Estimated by a model fitted to DFT

According to estimated HSE06, a single N atom replacing C next to the Mn interstitial in C (Fd-3m) has a fixed-charge binding energy for N_C(0) + Mn_i(0) → N_C–Mn_i(0) of 3.78 eV.

At the estimated HSE06 level, the As_Ge-H_i pair in zinc-blende SiGe (F-43m) (an ordered alloy) (remark: shallow levels aren't counted) shows a (+2/0) level measured from the valence band maximum of 0 eV.

According to ML-predicted HSE06, the In_Sc-Sc_i pair in bixbyite Sc2O3 (remark: shallow levels aren't counted) has a location of ε(0/-1) above the valence band edge of 5.29 eV.

According to estimated HSE06, a nearest-neighbor pair of a Li_i interstitial and substitutional P on the Si sublattice in α-quartz SiO2 (remark: shallow levels aren't counted) has a +2/0 level, VBM-referenced of 4.31 eV.

At the ML-predicted HSE06 level, the first-neighbour pair formed by an interstitial C atom and a single Sc atom replacing Ca in fluorite CaF2 (remark: shallow levels aren't counted) shows a transition level above valence band (0/-1) of 8.39 eV.

According to ML-estimated HSE06, C migration by the interstitial mechanism in La2O3 (P-3m1) (hexagonal, charge +2) has a migration enthalpy of 1.42 eV.

At the ML-estimated HSE06 level, substitutional titanium on the zirconium sublattice beside substitutional phosphorus on the oxygen sublattice in monoclinic ZrO2 shows a complex binding energy for total charge -1 of 0.64 eV.

At the ML-predicted HSE06 level, Be on Hf's site next to Cd on Hf's site in monoclinic HfO2 (P21/c) (remark: shallow levels aren't counted) shows a ε(0/-1) above the valence band maximum of 1.16 eV.

According to surrogate HSE06, Ni on Be's site next to a vacancy of Be in wurtzite BeO has a binding energy, neutral complex from neutral partners of 1.09 eV.

According to ML-predicted HSE06, the B_N-Zn_B pair in h-BN has a complex binding energy, B_N(-2) + Zn_B(-1) → B_N–Zn_B(-3) of -1.28 eV.

According to estimated HSE06, a Cl atom occupying an O site next to a Na_i interstitial in β-Ga2O3 has an energy lowering upon pairing, Cl_O(+1) + Na_i(+1) → Cl_O–Na_i(+2) of -0.34 eV.

According to ML-HSE06, the Al_In-Li_In complex in InGaZnO4 (P2/m) (an ordered alloy) has a binding energy of the neutral pair of 0.33 eV.